# Surrogate-model predictions for real and hypothetical materials (not simulated directly)

According to ML-DFT (r2SCAN), Gd3GaCo10O22 (P21) has a hole mass of 14.8 m_e.